Estimated by a model fitted to DFT

When Zr hopping between interstitial positions in Si (q = +4) is calculated with surrogate r2SCAN, the migration barrier is 1.93 eV.

When v_Si-mediated Mo_Si diffusion in 4H-SiC in P6₃mc (q = +1) is calculated with ML-r2SCAN, the migration barrier is 5.42 eV.

When Ba migration by the interstitial mechanism in SrTiO3 in I4/mcm (tetragonal, charge +2) is calculated with ML-estimated r2SCAN, the migration barrier is 1.38 eV.

When Si migration by the vacancy mechanism in GaSb in F-43m (zinc-blende, on Ga's site, paired with a vacancy of Ga, charge +1) is calculated with ML-predicted HSE06, the migration barrier is 1.96 eV.

When Zr hopping between interstitial positions in hexagonal La₂O₃ in P3̄m1 (q = +2) is calculated with ML-estimated HSE06, the migration barrier is 1.44 eV.

We ran ML-estimated r2SCAN on Mo hopping between interstitial positions in zircon-type HfSiO₄ in I4₁/amd (q = +6) and found that its migration barrier is 1.38 eV.

We ran surrogate HSE06 on B migration by the interstitial mechanism in InGaAs2 in P-4m2 (ordered zinc-blende, charge +3) and found that its migration barrier is 1.28 eV.

We ran ML-predicted r2SCAN on v_Ga-mediated Lu_Ga diffusion in β-Ga₂O₃ in C2/m (q = -3) and found that its migration barrier is 2.24 eV.

When P hopping between interstitial positions in bulk 2H-WS₂ in P6₃/mmc (q = +1) is calculated with ML-r2SCAN, the migration barrier is 0.89 eV.

When Si hopping between interstitial positions in tetragonal ZrO₂ in P4₂/nmc (q = +2) is calculated with surrogate HSE06, the migration barrier is 1.86 eV.

We ran ML-predicted r2SCAN on Sb hopping between interstitial positions in wurtzite BeO in P6₃mc (q = -1) and found that its migration barrier is 1.3 eV.

We ran estimated r2SCAN on v_Ag-mediated Au_Ag diffusion in Ag and found that its migration barrier is 0.83 eV.

We ran estimated HSE06 on Pd migration by the interstitial mechanism in ZnSe in F-43m (zinc-blende, charge 0) and found that its migration barrier is 0.47 eV.

We ran surrogate r2SCAN on S hopping between interstitial positions in rutile GeO₂ in P4₂/mnm (q = 0) and found that its migration barrier is 0.81 eV.

We ran ML-HSE06 on Sn hopping between interstitial positions in fluorite-type CaF₂ in Fm3̄m (q = +2) and found that its migration barrier is 1.69 eV.

When Pt hopping between interstitial positions in bulk 2H-WSe₂ in P6₃/mmc (q = 0) is calculated with estimated r2SCAN, the migration barrier is 1.2 eV.

When Mg hopping between interstitial positions in Ge (q = 0) is calculated with surrogate HSE06, the migration barrier is 1.13 eV.

When Mn migration by the interstitial mechanism in InP in F-43m (zinc-blende, charge 0) is calculated with surrogate r2SCAN, the migration barrier is 0.63 eV.

We ran ML-r2SCAN on v_Zn-mediated Zr_Zn diffusion in zinc-blende ZnS in F4̄3m (q = -1) and found that its migration barrier is 1.61 eV.

We ran ML-predicted r2SCAN on Mo migration by the interstitial mechanism in GaP in F-43m (zinc-blende, charge +1) and found that its migration barrier is 1.08 eV.

When Ta hopping between interstitial positions in bulk 2H-MoS₂ in P6₃/mmc (q = +5) is calculated with estimated r2SCAN, the migration barrier is 1.5 eV.

When Zr hopping between interstitial positions in orthorhombic YF₃ in Pnma (q = +2) is calculated with ML-r2SCAN, the migration barrier is 1.87 eV.

When Mn hopping between interstitial positions in ordered zinc-blende SiGe in F4̄3m (q = +3) is calculated with ML-HSE06, the migration barrier is 0.89 eV.

We ran ML-estimated HSE06 on Co migration by the interstitial mechanism in BN in P63/mmc (hexagonal, charge +3) and found that its migration barrier is 0.87 eV.